Surrogate-model predictions

At the surrogate r²SCAN+rVV10 level, P63/mmc PtSb(10-10) on Pm-3m BaSnO3(100) (remark: this method failed a lab check: work of separation) shows an interfacial work of separation of 0.78 J/m^2.